Approximate values from a learned model for possibly hypothetical materials (not calculations):

We ran ML-r²SCAN on amorphous Fe₆₈Si₁₇Ta₁₅ (remark: a learned potential made the glass) and found that its average bond length d_avg is 2.633 Å.
We ran ML-r2SCAN+rVV10 on amorphous Ca₀.₅₃Si₀.₄₇O₀.₉₁N₀.₃₇ (remark: a learned potential made the glass) and found that its average bond length d_avg is 2.151 Å.